Predictions of a model fitted to DFT for known or invented materials

Calculations on amorphous tellurium silicon oxide (Si/(Te+Si) = 0.15) with ML-r²SCAN+rVV10 (remark: a learned potential made the glass) yield a Young's modulus of 47.3 GPa.